A fitted model's guesses for materials that may not exist (not simulated directly)

We ran ML-r²SCAN on amorphous titanium tungsten oxide (W/(Ti+W) = 0.42) (remark: a learned potential made the glass) and found that its static dielectric constant ε0 is 18.5.